Estimates for ideal, clean interfaces

Fe3Al2Si4(021)/Dy(10-10) junction
functional: surrogate r2SCAN+rVV10
work of separation: 3.46 J m-2

TaO2(101)/InTe(111) junction
functional: surrogate r2SCAN+rVV10
work of separation: 0.93 J m-2

TaSe3(001)/AuSn(10-11) junction
functional: surrogate r2SCAN+rVV10
work of separation: 0.77 J m-2

Ba2Nb5O9(001)/BiSe2(100) junction
functional: surrogate r2SCAN+rVV10
remark: this method failed a lab check: work of separation
work of separation: 1.32 J m-2

Pd7Se2(10-1)/PdGa(100) junction
functional: surrogate r2SCAN+rVV10
work of separation: 2.77 J m-2

MgB2(0001)/ZrTe3(001) junction
functional: surrogate r2SCAN+rVV10
work of separation: 0.81 J m-2

tetragonal MoO2(001)/LaPb3(111) junction
functional: surrogate r2SCAN+rVV10
work of separation: 1.4 J m-2

I4/mmm Y2BiO2(001) on P21/c NdS2(010)
functional: surrogate r2SCAN+rVV10
remark: this method failed a lab check: work of separation
work of separation: 2.36 J m-2

MnPt(101)/Mg2PN3(100) junction
functional: surrogate r2SCAN+rVV10
remark: this method failed a lab check: work of separation
work of separation: 1.5 J m-2

β-Co(111)/BaNb4O6(001) junction
functional: surrogate r2SCAN+rVV10
work of separation: 1.81 J m-2

Ga(001)/NbGa3(001) junction
functional: surrogate r2SCAN+rVV10
work of separation: 2.33 J m-2

Rh(001) on V-ended V3Si(111) (A15 structure)
functional: surrogate r2SCAN+rVV10
remark: this method has passed no lab check, and failed one on pairs that react
work of separation: 5.75 J m-2

Mo(110) on YTaO4(010) (M′-fergusonite structure)
functional: surrogate r2SCAN+rVV10
remark: this method failed a lab check: a work of adhesion's change between two substrates
work of separation: 1.44 J m-2

PdAs2(110)/MgB2(10-11) junction
functional: surrogate r2SCAN+rVV10
work of separation: 1.84 J m-2

I4/mmm MoSi2(110) on P4/nmm WO3(001)
functional: surrogate r2SCAN+rVV10
remark: this method failed a lab check: work of separation
work of separation: 1.26 J m-2

Al(111)/NiB(111) junction
functional: surrogate r2SCAN+rVV10
work of separation: 2.55 J m-2

NbC(100)/SnS2(0001) junction
functional: surrogate r2SCAN+rVV10
remark: this method failed a lab check: work of separation
work of separation: 0.89 J m-2

cubic TaN(100)/NbAs2(001) junction
functional: surrogate r2SCAN+rVV10
work of separation: 2.98 J m-2

MoSi2(110)/HfSi(001) junction
functional: surrogate r2SCAN+rVV10
work of separation: 3 J m-2

cubic TaN(100)/CaSO4(010) junction
functional: surrogate r2SCAN+rVV10
remark: this method failed a lab check: work of separation
work of separation: 0.95 J m-2

CuBSe2(101)/SnO(001) junction
functional: surrogate r2SCAN+rVV10
work of separation: 0.61 J m-2

Gd2BiO2(001)/V3B2(201) junction
functional: surrogate r2SCAN+rVV10
work of separation: 2.71 J m-2

MoP(10-11)/LaTe(100) junction
functional: surrogate r2SCAN+rVV10
work of separation: 1.88 J m-2

Fm-3m ScAs(100) on R-3m Bi(0001)
functional: surrogate r2SCAN+rVV10
work of separation: 0.54 J m-2

YSF(0001)/TlInS2(0001) junction
functional: surrogate r2SCAN+rVV10
work of separation: 0.43 J m-2

RbCaF3(100)/P(010) junction
functional: surrogate r2SCAN+rVV10
work of separation: 0.36 J m-2

Bi(0001)/TiC(100) junction
functional: surrogate r2SCAN+rVV10
work of separation: 0.62 J m-2

Pt(001)/Mo2B(101) (CuAl2 structure) interface
functional: surrogate r2SCAN+rVV10
remark: this method has passed no lab check, and failed one on pairs that react
work of separation: 5.44 J m-2

Sn(101)/triclinic HfZrO4(110) [baddeleyite (110)] junction
functional: surrogate r2SCAN+rVV10
remark: this method failed a lab check: work of separation
work of separation: 0.68 J m-2

P6/mmm ZrB2(10-11) on Fm-3m CdF2(110)
functional: surrogate r2SCAN+rVV10
remark: this method failed a lab check: work of separation
work of separation: 1.91 J m-2

KCuO2(110)/B6As(01-12) junction
functional: surrogate r2SCAN+rVV10
work of separation: 2.2 J m-2

TiSb2(101)/PbTe(100) junction
functional: surrogate r2SCAN+rVV10
remark: this method failed a lab check: work of separation
work of separation: 0.8 J m-2